Surrogate-model predictions for known or invented materials.

Calculations on AlGaAs2(112) (P-4m2) [zincblende (110)]/MgAl2C2(0001) (P-3m1) with ML-r2SCAN+rVV10 with HSE06 band edges yield a valence offset (film less substrate) of -0.16 eV.
Calculations on Na3Sb(0001) (P6_3/mmc)/Sb2TeSe2(0001) (R3m) with ML-r2SCAN+rVV10 with HSE06 band edges yield a valence offset (film less substrate) of 0.78 eV.
Calculations on F-43m AlAs(110) on R-3m MgAl2Se4(0001) with ML-r2SCAN+rVV10 with HSE06 band edges yield a valence offset (film less substrate) of -0.33 eV.
With ML-r2SCAN+rVV10 with HSE06 band edges, we obtain for HfSiO4(100) (I4_1/amd)/LiOH(001) (P4/nmm) a valence offset (film less substrate) of -0.93 eV.
With ML-r2SCAN+rVV10 with HSE06 band edges, we obtain for SiS2(010) (Ibam)/InP(110) (F-43m) a valence offset (film less substrate) of -1.56 eV.
With ML-r2SCAN+rVV10 with HSE06 band edges, we obtain for ZnSiO3(100) (C2/c)/PbS(110) (Fm-3m) a valence offset (film less substrate) of -3.05 eV.
Calculations on CaHBr(001) (P4/nmm)/CuAlO2(01-12) (R-3m) with ML-r2SCAN+rVV10 with HSE06 band edges yield a valence offset (film less substrate) of -1.63 eV.
Calculations on RbLuS2(10-14) (R-3m)/Sb2Te3(0001) (R-3m) with ML-r2SCAN+rVV10 with HSE06 band edges yield a valence offset (film less substrate) of -0.51 eV.
Calculations on ZnWO4(110) (P2/c)/AgAlTe2(110) (I-42d) with ML-r2SCAN+rVV10 with HSE06 band edges yield a valence offset (film less substrate) of -3.38 eV.
With ML-r2SCAN+rVV10 with HSE06 band edges, we obtain for P4/nmm Ba2OTe(001) on P-3m1 HfSe2(0001) a valence offset (film less substrate) of 0.60 eV.
Calculations on KMgF3(110) (Pm-3m)/GaAs(111)A (F-43m), coincidence cell 3 with ML-r2SCAN+rVV10 with HSE06 band edges yield a valence offset (film less substrate) of -6.70 eV.
With ML-r2SCAN+rVV10 with HSE06 band edges, we obtain for NaTlO2(10-14) (R-3m)/GaSb(110) (F-43m) a valence offset (film less substrate) of -2.33 eV.